Calculated results with some random noise added

{"compound": "Si", "system": "Br_i migration, singly positive", "method": "approximate DFT-r2SCAN", "remark": "The program warned of excitonic_instability at the lowest form or on the highest hop, so an electronic state may not be the lowest; At the highest saddle the closed shell isn't the lowest electronic state; If the spin changes on the way, to 2 unpaired electrons, the barrier in r2SCAN in the smaller cell could be as low as 1.60 eV", "energy barrier for three-dimensional migration [eV]": 1.84}
{"compound": "low quartz (SiO2)", "system": "C_Si–Zr_Si pair", "method": "approximate DFT-HSE06", "pair binding energy (neutral defects, positive = bound) [eV]": 0.54}
{"compound": "monoclinic ZrO2", "space_group": "P2_1/c, monoclinic", "system": "Cl_O–Ta_Zr pair", "method": "approximate DFT-HSE06", "(+/0) thermodynamic transition level above the valence band edge [eV]": 4.47}
{"compound": "monoclinic HfO2", "space_group": "P21/c", "system": "In on Hf's site next to Ta on Hf's site", "method": "approximate DFT-HSE06", "pair binding energy ((In_Hf–Ta_Hf)′′ from In_Hf′ + Ta_Hf′, positive = bound) [eV]": -0.1}